Rough figures, taken from calculations and perturbed at random

crystal & symmetry & system & theory & remark & result \\
\hline
baddeleyite-type HfO$_{2}$ & - & Y$_{Hf}$–Sn$_{Hf}$ pair & approximate DFT-HSE06 & - & (1-/3-) transition level above the valence band 4.28 eV \\
alpha-Al$_{2}$O$_{3}$ & #167 & N$_{O}$–Ca$_{Al}$ pair & approximate DFT-HSE06 & Ca_Al–N_O(+4) can rearrange into a lower defect; Ca_Al–N_O(+4) may not be converged; the host may rearrange around Ca_Al–N_O(+2); the host may rearrange around Ca_Al–N_O(+4) & (4+/2+) transition level above the valence band 0.31 eV \\